Estimates for ideal, clean interfaces

Compound & Method & Remark & Work of separation [J/m²] \\
\hline
Ca(111) in contact with YB6(111) & surrogate r2SCAN+rVV10 & this method has passed no lab check, and failed one on pairs that react & 1.7 \\
P63/mmc MoS2(0001) on Pca21 CoAsS(120) & surrogate r2SCAN+rVV10 & - & 0.34 \\
TiRu(100) (Pm-3m) on TlBiS2(0001) (R-3m) & surrogate r2SCAN+rVV10 & this method failed a lab check: work of separation & 1.08 \\
TaMoN(001) (P4/nmm) on Bi2O2Te(101) (I4/mmm) & surrogate r2SCAN+rVV10 & this method failed a lab check: work of separation & 0.91 \\
KTaO3(110) (Pm-3m) on CuScO2(11-22) (P63/mmc) & surrogate r2SCAN+rVV10 & - & 1.68 \\
ThP(100) (Fm-3m) on SrMg(110) (Pm-3m) & surrogate r2SCAN+rVV10 & - & 1.15 \\
CoPt(100) (P4/mmm) on Y2BiO2(103) (I4/mmm) & surrogate r2SCAN+rVV10 & - & 2.17 \\
Ia-3d Gd3Ga5O12(110) on Pa-3 ZnSe2(110) & surrogate r2SCAN+rVV10 & - & 1.2 \\
Cmcm YGe3(010) on P63/mmc Co(10-10) & surrogate r2SCAN+rVV10 & - & 3.82 \\
MoSi2(001) (I4/mmm) on Pd2Si(10-10) (P-62m) & surrogate r2SCAN+rVV10 & - & 3.41 \\
Cu3Al(021) (Pmmn) on CuI(10-10) (P63mc) & surrogate r2SCAN+rVV10 & this method failed a lab check: work of separation & 1.07 \\
RbYS2(11-20) (R-3m) on MoO3(100) (Pnma) & surrogate r2SCAN+rVV10 & - & 0.49 \\